Estimates, from a fitted model

compound | ML-estimated fundamental band gap [eV]
ZnMn₀.₄Ba₀.₆O₂ is 2.84
SnAg₈Hf₃Se₁₂ is 1.15
TaSrS₂N is 1.41
Cd₀.₁Mn₀.₉Te is 1.63
Rb₀.₉₂Li₀.₀₈F is 9.98
EuS₄SiTl is 1.76
Ce₄S₉Sr₃ is 2.22
Ga₀.₉In₀.₁As is 1.26
Hf₀.₉₇Fe₀.₀₃S₂ is 1.98
SrNaB₅O₉ is 4.88
La₀.₂Eu₀.₈NbO₄ is 4.36
BiBTeS₆ is 1.65
Ge₀.₈Ti₀.₂Se₂ is 1.36
SrSbNO₂ is 2.54
CuO₀.₇₇S₀.₂₃ is 1.88
ZnAs₁.₉₈P₀.₀₂ is 1.07
In₂SiTe₃ is 0.71
Ga₁.₂Sb₀.₈Te₀.₁₅ is 0.67
Sn0.96In0.04C is 1.43
V₃Y₂SrS₂O₉ is 2.09
CoSn0.12Ge2.88P3 is 0.83
Ga₀.₉₅Cu₁.₀₅Se₂.₁ is 1.63
rhombohedral CeCaN₂ (No. 166) is 1.94
Na0.05Li0.95F is 12.34
monoclinic FeNa₂Ge₃Te₈ (No. 4) is 0.90
K₁.₉₈Rb₀.₀₂La₂Sb₂S₉ is 2.21
CuIn₀.₉₆Mn₀.₀₄Se₂ is 1.09
TaEuAgS₄ is 1.54
CsHo2Ag3S5 is 2.37
SnInBO4 is 3.18
Sr₃Al₀.₀₂Sb₁.₉₈ is 1.20
ZnHg₃O₂Cl₄ is 2.79